Learned estimates of DFT results

Crystal, Symmetry, Functional, Predicted energy gap [eV]
Lu3AuTa12O36, Pm, ML-DD-r2SCANH with spin-orbit coupling, 3.40
CaPdVO5, P-1, ML-HSE06, 1.42
BaAgGaF6, P312, ML-HSE06, 4.90
Sc2IrAgC, "P4/mmm, tetragonal", ML-HSE06, 0.00
Zr3Sc7Ti9Te12S12, "P3m1, trigonal", ML-HSE06, 0.00
Bi7Os16SbO48, "P-31m, trigonal", ML-HSE06, 0.79
CaBe3ZnPbO6, "Pmn21, orthorhombic", ML-HSE06, 4.12
Mg8Zn8Ga8Ge8AsN31, "P1, triclinic", ML-HSE06, 3.07